Estimated by a model fitted to DFT

a film of monoclinic As2Te3(001) on cubic PbS(111) was studied in ML-r²SCAN+rVV10, where its work of separation (WoS) equals 0.4 J/m2.
Within ML-r²SCAN+rVV10, a film of hexagonal MgB2(10-10) on orthorhombic Zr2Se(010) is found to have a work of separation (WoS) of 4.5 J/m2.